Surrogate-model predictions

According to ML-hybrid DFT (HSE06), a complex of the O self-interstitial and Co at an interstitial site (O_i–Co_i) in wurtzite zinc monoxide (space group P63mc) (remark: shallow levels aren't counted) has a double donor level (2+/1+) above E_v of 1.35 eV.
According to ML-hybrid DFT (HSE06), Cd on W's site next to La on W's site in 2H-WSe2 (space group P63/mmc) (remark: shallow levels aren't counted) has a donor level (1+/0) above E_v of 0.2 eV.
At the surrogate hybrid DFT (HSE06) level, a complex of Mn at an interstitial site and a single vacancy (Mn_i–Vac_Si) in elemental silicon-I (remark: shallow levels aren't counted) shows a donor level (1+/0) above E_v of 0.36 eV.
According to estimated hybrid DFT (HSE06), Ca on Ga's site next to W on Ga's site in beta-Ga2O3 (space group C2/m) (remark: shallow levels aren't counted) has a double donor level (2+/1+) above E_v of 2.21 eV.